Provenance: each value below was estimated by a machine-learned model emulating the named method, and none was calculated or measured. Some random noise has been added.

Density functional theory with ML-estimated DFT (r2SCAN) puts the segregation energy for interstitial Cu at the plane of contact between Ta5B6 and Si(110) (remark: an idealized interface) at -1.3 eV.
When Sn(100) bonded to Nb-terminated 211 MAX-structured Nb2AlC(0001) with C at a coverage of 0.90 ML in between (remark: not checked against measurements) is treated with ML-estimated DFT (r2SCAN), the work of separation after relaxation is about 1.60 J/m².
With exchange and correlation described by ML-estimated DFT (r2SCAN), the interface segregation energy (lowest-energy interface site minus semiconductor bulk site) for Mg on a host lattice site at the plane of contact between Y3Si5 and Ge(110) (remark: an idealized interface) is about -1.6 eV.
Q: What is the ML-estimated hybrid DFT (HSE06) interstitial trapping energy (energy before capture minus energy after, neutral charge states throughout) for an interstitial W atom bound to a vacant site bordered by three C in substitutional positions in Si-I? A: 3.51 eV.
Based on ML-estimated DFT (r2SCAN), the interfacial dopant segregation energy for Cu at an interstitial site at the buried interface of NbPd3-covered Ge(001) (remark: an idealized interface) is estimated at -1.2 eV.
If you need the trapping energy (energy released when the neutral cluster binds one more neutral interstitial) for the defect in diamond cubic Si (Fd-3m) made by adding an extra Fe atom between lattice sites to a single BiV defect, ML-estimated hybrid DFT (HSE06) gives about 2.9 eV.
Modelling the complex formed when the Al_i defect joins a vacancy with four Te on neighbouring lattice sites in diamond cubic Si (Fd-3m) with ML-estimated hybrid DFT (HSE06), one finds that the attachment energy (one extra neutral interstitial joining a neutral cluster, positive if bound) is -0.2 eV.
With exchange and correlation described by ML-estimated hybrid DFT (HSE06), the complex binding energy (neutral defects, positive if bound) for N_i-Sc_i in Si is 2.78 eV.
Evaluating the binding energy E_b (energy cost of separating the pair) for neutral pair from neutral constituents for a carbon–ruthenium defect pair (C(Ge)–Ru(i)) in diamond-cubic Ge with ML-estimated hybrid DFT (HSE06) gives 1.2 eV.
The table lists the ML-estimated r2SCAN+rVV10 relaxed adhesion energy (work per area to split the interface, minimized over which surface keeps the impurity) for Au(111) bonded to rock salt-structured KCl(001) with 7.7e14 S atoms per square centimetre in between (remark: this method failed a lab check: a work of adhesion's change between two substrates) as about 0.3 J/m².
The ML-estimated hybrid DFT (HSE06) Eb (positive means attraction) for neutral defects for vanadium replacing germanium complexed with a hafnium interstitial in zinc-blende Si₀.₅Ge₀.₅ (alloy with ordered site occupancy) is about 1.8 eV.
When the TiN(001)-on-ZrO2(100) (polar orthorhombic hafnia type) interface carrying 3.1e14 Cl atoms per square centimetre (remark: this method failed a lab check: a work of adhesion's change between two substrates) is treated with ML-estimated r2SCAN+rVV10, the impurity-modified work of separation is 0.8 J/m².
